Estimated by a model fitted to DFT

compound & space group & system & functional & remark & result \\
\hline
4H-SiC & - & complex formed by a vanadium substitutional on Si and the Cl interstitial & estimated HSE06 hybrid DFT & shallow levels aren't counted & transition level ε(+/0) measured down from the CBM 1.69 eV \\
sphalerite (ZnS) & - & B_Zn-Zr_Zn complex & ML-estimated HSE06 & shallow levels aren't counted & distance of the +3/+1 level below the conduction band 1.54 eV \\
alpha-quartz SiO2 & P3221 & complex of interstitial Cu and interstitial Fe & estimated HSE06 & shallow levels aren't counted & depth of the +2/+1 level below the CBM 4.8 eV \\
wurtzite AlN & - & complex of W at an Al site and an Y_Al substitution & estimated HSE06 & shallow levels aren't counted & +3/+2 transition level relative to the CBM (downward) 4.04 eV \\
α-quartz GeO2 & P3121 & In-on-Ge substitution in the first coordination shell of N occupying one O site & ML-HSE06 & shallow levels aren't counted & distance of the +1/0 level below the conduction band 3.23 eV \\
2H-MoS2 & - & one Se atom in place of a host S atom paired with the Sc_Mo substitutional defect at nearest-neighbour distance & ML-HSE06 & shallow levels aren't counted & CBM-referenced depth of ε(-1/-2) 0.79 eV \\
β-Ga2O3 & C2/m & Ba atom occupying a Ga site paired with substitutional Ta on the Ga sublattice & ML-predicted HSE06 & shallow levels aren't counted & CBM-referenced depth of ε(+2/+1) 3.54 eV \\
monoclinic HfO2 & - & Cd on Hf's site next to Sn on Hf's site & ML-estimated HSE06 & shallow levels aren't counted & CBM-referenced depth of ε(-2/-4) 0.83 eV \\